Rough figures, taken from calculations and perturbed at random.

For Si0.5Ge0.5 on Ge(001) with a substitutional C impurity (Ge or Si site) at the interface (0.78×10¹⁴ cm⁻²) (remark: the alloy is an ordered stand-in), the segregation energy (from the interior of Si0.5Ge0.5) expected from approximate r²SCAN is 0.01 eV.
Here the segregation energy (from the interior of In0.5Al0.5As) for Sc substituting for Al or In at the In0.5Al0.5As/InP(001) interface (0.72×10¹⁴ cm⁻²) is given by approximate r²SCAN as about -0.2 eV.
Note on interstitial Cu at the In0.5Al0.5As/In0.5Ga0.5As(001) interface (0.72×10¹⁴ cm⁻²): segregation energy (from the interior of In0.5Al0.5As) with approximate r²SCAN is 0.0 eV.
Approximate HSE puts the segregation energy (from the interior of In0.25Ga0.75N) for Be substituting for Ga or In at the In0.25Ga0.75N/GaN(0001) interface (2.85×10¹⁴ cm⁻²) at about 0.1 eV.
At the approximate r²SCAN level, the segregation energy (from the interior of Si0.5Ge0.5) for Se replacing Ge or Si at the interface between Si0.5Ge0.5 and the Si(001) substrate (1.69×10¹⁴ cm⁻²) (remark: the alloy is an ordered stand-in) is -0.03 eV.
The entry for Li as an interstitial at the interface of GaAs on Ge(001) (1.55×10¹⁴ per cm²) records the approximate HSE segregation energy (from the interior of GaAs) as -0.3 eV.
[approximate HSE] The segregation energy (from the interior of InP) for O substituting for As or P at the In0.5Ga0.5As/InP(001) interface (1.43×10¹⁴ cm⁻²) is about 0.0 eV.
For the segregation energy (from the interior of GaAs) for Sb substituting for As at the Al0.25Ga0.75As/GaAs(001) heterointerface (1.56×10¹⁴ cm⁻²), the approximate HSE value is 0.01 eV.
Approximate r²SCAN segregation energy (from the interior of Si0.75Ge0.25) for Se replacing Ge or Si at the interface between Si0.75Ge0.25 and the Si(001) substrate (0.84×10¹⁴ cm⁻²) (remark: the alloy is an ordered stand-in): 0.06 eV.
